Crystal & Symmetry & System & Method & Remark & Result \\
\hline
Ta-terminated TaN (0001) (tungsten carbide structure) covered by Li (110) & - & - & ML-r²SCAN+rVV10 & this method failed a lab check & W$_{sep}$ 2.46 J/m² \\
amorphous Sr$_{0.62}$Ga$_{0.22}$Y$_{0.16}$O$_{0.94}$N$_{0.17}$ & - & - & ML-r2SCAN meta-GGA & a learned potential made the glass & static dielectric constant 14.9 \\
hexagonal LaTe$_6$HS$_{13}$ & P-6m2, #187 & - & ML-r²SCAN+rVV10 & - & predicted band gap 0.99 eV \\
ScSi3N5 & P212121 & Sc migration by the vacancy mechanism, charge: 3, path: the easiest & ML-HSE06 on a learned potential's paths & - & migration energy barrier 2.41 eV \\